Rough figures, taken from calculations and perturbed at random.

We consider Ru migration by the vacancy mechanism in TaC (Fm-3m, rock-salt, on Ta's site, paired with a vacancy of Ta) (remark: The lowest form has the vacancy as far from the guest as the definition allows, so they may repel, and be kept together only by the definition), for which the approximate DFT-r2SCAN barrier to long-range migration in three dimensions is about 4.62 eV.
The entry for Sb(0001) on TiO2(100) (rutile structure) records the approximate r²SCAN+rVV10 with HSE06 band edges n-type barrier height as 0.31 eV.
Evaluating the dopant energy in bulk In₀.₅Ga₀.₅P relative to bulk GaAs for iron sitting on gallium or indium sites where the In₀.₅Ga₀.₅P layer meets the underlying GaAs(001) (at a coverage of 1.56 × 10¹⁴ atoms cm⁻²) with approximate DFT-r2SCAN gives about -0.14 eV.
In this work, the triple acceptor level (3-/2-) above Ev for the Si-Zr pair (Si_Al–Zr_Al) in α-Al₂O₃ (R-3c) (remark: some electrons of Si_Al–Zr_Al(-3) may be the host's own) at the approximate DFT-HSE06 level is about 8.27 eV.
Q: What is the approximate DFT-HSE06 binding energy for neutral pair from neutral constituents (isolated defects minus complex) for the Se-H pair (Se_As–Hᵢ) in As1 Ga1? A: 1.66 eV.
The approximate DFT-HSE06 functional places the interstitial site energy at the interface, referenced to the main interface site for Cl (interstitial) at the boundary between the Si₀.₅Ge₀.₅ layer and the underlying Si(111) (at a coverage of 1.95 × 10¹⁴ atoms cm⁻²) (remark: the alloy is an ordered stand-in) at -0.03 eV.
In the approximate HSE06 with spin–orbit coupling description of In0.125Al0.125Ga0.75As0.4375Sb0.5625/Al0.3125Ga0.6875As0.8125Sb0.1875 on InP(001), the conduction band offset ΔEc (positive if lower in the first layer) is 0.0 eV.
